Estimates, from a fitted model

Columns: ML-estimated band gap [eV]; ML-estimated bulk modulus B [GPa]; ML-estimated atomic volume [Å³]
PtCs$_{2}$Se$_{3}$ | 1.36, 19.6, 34.2
Cr2NiP2S4 | 0.46, 76, 16.34
CrPrS$_{3}$ (#62) | 1.23, 97, 19.14
PbCs$_{0.9965}$I$_{0.0035}$ | 0.53, 12.0, 47.0
CdCoK$_{2}$Se$_{3}$ | 1.77, 24.0, 28.6
W$_{0.85}$Mo$_{0.15}$S$_{2}$ | 2.09, 57, 17.73
MgGe0.5Si0.5O3 | 6.57, 145, 10.08
TiSe0.24S2.76 | 0.90, 49.6, 18.66
MnP$_{2}$ | 0.38, 137, 13.29
Cs5Ga(PSe3)4 | 2.22, 14.1, 33.3
AgIn$_{0.27}$Ga$_{0.73}$Se$_{2}$ | 1.62, 49.8, 25.1
CoHoS$_{3}$ | 0.69, 87, 17.87
La$_{2}$Mo$_{0.03}$W$_{0.97}$N$_{4}$ | 2.03, 119, 16.20
MoS$_{1.54}$Se$_{0.46}$ | 1.83, 54, 18.17
GaI2.9Br0.1O9 | 3.95, 34.3, 14.72
Bi2SeP2O11 | 3.86, 75, 13.20
PbO1.9S0.1 | 2.27, 84, 15.25
Mg$_{2}$DyAs$_{5}$O$_{16}$ | 4.87, 87, 12.80
NdAsP$_{2}$O$_{8}$ | 5.59, 70, 13.02
MoO$_{5}$S | 2.72, 22.2, 14.19
Ti$_{0.95}$Mn$_{0.05}$Zn$_{2}$O$_{3}$F$_{2}$ | 3.22, 122, 11.31
NbHoS$_{4}$ (#141) | 1.79, 77, 22.0
HgGdCsS$_{3}$ | 3.19, 33.1, 28.1
BaScKS3 | 3.03, 45.8, 25.8